ML estimates for possibly hypothetical materials (not calculations):

With ML-r2SCAN, we obtain for monoclinic Li$_2$Ca$_3$Mg$_2$Al$_3$P$_7$(313) (Cm) an ionization potential (IP) of 4.31 eV.

With ML-r2SCAN+rVV10, we obtain for the (021) surface of CsRb2VSe3S (Pnma) an ionization potential (IP) of 4.33 eV.

Calculations on monoclinic Sr$_2$VN$_3$(010) (C2/c) with ML-r2SCAN+rVV10 yield an ionization potential (IP) of 2.43 eV.

With ML-r2SCAN+rVV10, we obtain for orthorhombic MgCu$_3$Bi$_3$SeO$_9$(010) (Pmc2$_1$) an ionization potential (IP) of 5.10 eV.

Calculations on the (01-12) surface of K2Pt(IO3)6 (R-3) with ML-r2SCAN+D4 yield an ionization potential (IP) of 6.82 eV.

With ML-r2SCAN, we obtain for cubic Mg$_2$Ti$_3$O$_8$(310) (P4$_3$32) an ionization potential (IP) of 7.18 eV.

With ML-r2SCAN+rVV10, we obtain for trigonal MnCa$_2$S$_2$(10-12) (P-3m1) an ionization potential (IP) of 3.53 eV.

With ML-r2SCAN+rVV10, we obtain for the (001) surface plane of monoclinic LiIO$_4$ (lithium metaperiodate) (C2) an ionization potential (IP) of 8.22 eV.

With ML-r2SCAN, we obtain for orthorhombic HfGeO$_3$(100) (Amm2) an ionization potential (IP) of 6.05 eV.

With ML-r2SCAN, we obtain for the (001) surface of KLaNb2O7 (I-4m2) an ionization potential (IP) of 4.90 eV.

Calculations on orthorhombic CsRb$_2$InPb$_2$Sn$_2$(120) (Pmmn) with ML-r2SCAN+rVV10 yield an ionization potential (IP) of 2.62 eV.

With ML-r2SCAN, we obtain for orthorhombic SrGdSiN$_3$(001) (Cmce) an ionization potential (IP) of 3.68 eV.

Calculations on monoclinic SnW$_5$O$_8$(10-2) (P2$_1$/c) with ML-r2SCAN yield an ionization potential (IP) of 4.51 eV.

With ML-r2SCAN, we obtain for the (101) surface of AgCd2BO4 (I-42m) an ionization potential (IP) of 5.53 eV.

With ML-r2SCAN, we obtain for triclinic Y$_3$NaO$_6$(1-10) (P-1) an ionization potential (IP) of 5.02 eV.

Calculations on rhombohedral As$_2$TeSe$_2$(10-14) (R-3m) with ML-r2SCAN+rVV10 yield an ionization potential (IP) of 5.13 eV.